## film of CaY on ZrO$_2$
ML-DFT-r2SCAN results
remark: a learned potential made the glass; this method failed a lab check
EWF: 3.5 eV

## largely disordered TcTi on amorphous ZrO2 with 7 O/nm² between them
ML-DFT-r2SCAN results
remark: a learned potential made the glass; this method failed a lab check
EWF: 3.9 eV

## film of crystalline Nb$_3$MoC$_4$ on HfO$_2$, with 7 interfacial O atoms per nm²
ML-DFT-r2SCAN results
remark: a learned potential made the glass; this method failed a lab check
EWF: 4.4 eV

## film of Ti$_3$Al on HfO$_2$
ML-DFT-r2SCAN results
remark: a learned potential made the glass; this method failed a lab check
EWF: 3.6 eV

## film of Cu on HfSiO$_4$
ML-DFT-r2SCAN results
remark: a learned potential made the glass; this method failed a lab check
EWF: 4.3 eV

## Co3Fe on amorphous HfO2 with 4.5 O/nm² between them
ML-DFT-r2SCAN results
remark: a learned potential made the glass; this method failed a lab check
EWF: 4.8 eV

## crystalline Ta3NbN4 on amorphous HfO2
ML-DFT-r2SCAN results
remark: a learned potential made the glass; this method failed a lab check
EWF: 4.6 eV

## YMg on amorphous HfO2
ML-DFT-r2SCAN results
remark: a learned potential made the glass; this method failed a lab check
EWF: 3.3 eV

## film of crystalline MoC on Al$_2$O$_3$, with 7 interfacial O atoms per nm²
ML-DFT-r2SCAN results
remark: a learned potential made the glass; this method failed a lab check
EWF: 5.0 eV

## film of TlGa on SiO$_2$
ML-DFT-r2SCAN results
remark: a learned potential made the glass; this method failed a lab check
EWF: 3.8 eV

## film of Au$_3$Ta on Al$_2$O$_3$, with 7 interfacial O atoms per nm²
ML-DFT-r2SCAN results
remark: a learned potential made the glass; this method failed a lab check
EWF: 5.9 eV

## largely disordered PtZr on amorphous HfO2 with 4.5 O/nm² between them
ML-DFT-r2SCAN results
remark: a learned potential made the glass; this method failed a lab check
EWF: 3.9 eV